Learned estimates of DFT results (not first-principles results):

La27Te54Zr19 glass | ML-r2SCAN with HSE06's shift (remark: a learned potential made the glass; this method failed a lab check) | estimated Tauc gap 1.99 eV
amorphous Zr90Co10 oxynitride with 16% N | ML-r2SCAN with HSE06's shift (remark: a learned potential made the glass; this method failed a lab check) | estimated Tauc gap 3.67 eV
amorphous Hf85Al9Mg6 oxynitride with 34% N | ML-r2SCAN with HSE06's shift (remark: a learned potential made the glass; this method failed a lab check) | estimated Tauc gap 3.63 eV
amorphous Ga33Se41Te26 | ML-r2SCAN with HSE06's shift (remark: a learned potential made the glass; this method failed a lab check) | estimated Tauc gap 1.12 eV
B0.4Y0.3Al0.19Si0.11OxNy glass (N/(N+O) = 0.05) | ML-r2SCAN with HSE06's shift (remark: a learned potential made the glass; this method failed a lab check) | estimated Tauc gap 5.92 eV
Mg0.52Hf0.42P0.06O1.51 glass | ML-r2SCAN with HSE06's shift (remark: a learned potential made the glass; this method failed a lab check) | estimated Tauc gap 5.62 eV
Nb0.92Ti0.08O2.46 glass | ML-r2SCAN with HSE06's shift (remark: a learned potential made the glass; this method failed a lab check) | estimated Tauc gap 4.13 eV
Te0.72Zr0.19Sr0.09OxNy glass (N/(N+O) = 0.06) | ML-r2SCAN with HSE06's shift (remark: a learned potential made the glass; this method failed a lab check) | estimated Tauc gap 3.56 eV
Hf0.57Zr0.32Si0.11O2 glass | ML-r2SCAN with HSE06's shift (remark: a learned potential made the glass; this method failed a lab check) | estimated Tauc gap 5.34 eV
Se41Si23Te36 glass | ML-r2SCAN with HSE06's shift (remark: a learned potential made the glass; this method failed a lab check) | estimated Tauc gap 1.21 eV
Sb27Se11Si62 glass | ML-r2SCAN with HSE06's shift (remark: a learned potential made the glass; this method failed a lab check) | estimated Tauc gap 0.79 eV
Al0.98Te0.02O1.51 glass | ML-r2SCAN with HSE06's shift (remark: a learned potential made the glass; this method failed a lab check) | estimated Tauc gap 5.30 eV